Approximate values: calculated results with some random noise added.

Based on approximate r2SCAN+rVV10 with HSE06 band edges, the VBO (Si relative to LiB3O5) for Fd-3m Si(110) on Pna21 LiB3O5(100) is estimated at 4.89 eV.
What does approximate DFT (r2SCAN) give for the segregation energy E_seg from the InP interior of the In0.5Ga0.5As/InP(001) heterojunction with an interfacial F interstitial (0.72×10¹⁴ per cm²)? -0.15 eV.
Within the approximate HSE06 + SOC approximation, the bulk-to-site segregation energy for C for Si in plane 4 (site 1, with 4 Si as neighbours) at a contact of amorphous Ti0.50Si0.50 on Si, wide sample 5 takes the value -0.3 eV.
In the approximate HSE06 + SOC description of the gallium dopant replacing silicon at site 1 of atomic plane 3 (coordinated by 4 Si) at the interface between silicon and amorphous Ti0.33Si0.67, sample 2, the bulk-to-site segregation energy is about -0.67 eV.
As for Al_Si–Ti_Hf in hafnium silicate (#141), the (2-/3-) defect level above the top of the valence band with approximate hybrid DFT (HSE06) comes out at about 6.7 eV.
In the approximate hybrid DFT (HSE06) description of C_P–V_In in zinc-blende indium phosphide (#216) (remark: C_P–v_In(0) can rearrange into a lower defect; C_P–v_In can rearrange into a lower defect; v_In(0) can rearrange into a lower defect; the host may rearrange around v_In(0); v_In can rearrange into a lower defect), the pairing energy (neutral pair from neutral constituents, positive means attraction) is 1.8 eV.
The (+/0) defect level above the top of the valence band for Be on C's site in C (Fd-3m), according to approximate DFT (r2SCAN), is -0.1 eV.
Here the (+/2-) defect level below the bottom of the conduction band for Mg_Zn–V_Zn in IGZO (#10, an ordered alloy) (remark: the host may rearrange around Mg_Zn–v_Zn(+1); a lower state of Mg_Zn–v_Zn(+1) may be missing) is given by approximate hybrid DFT (HSE06) as about 2.3 eV.
Entry for the Al0.25Ga0.75As/GaAs(001) heterostructure with an interfacial As atom replaced by Se (1.56×10¹⁴ per cm²): approximate hybrid DFT (HSE06) segregation energy E_seg from the Al0.25Ga0.75As interior = 0.06 eV.
Within the approximate HSE06 + SOC approximation, the CBO (In0.9375Al0.0625P relative to InAs0.1875P0.8125) for an InAs0.1875P0.8125/In0.9375Al0.0625P heterostructure on a (110) InP substrate takes the value about 0.0 eV.
The approximate hybrid DFT (HSE06) functional places the pairing energy (neutral pair from neutral constituents, positive means attraction) for F on O's site next to a vacancy of Y in cubic Y2O3 (Ia-3) at about 4.18 eV.
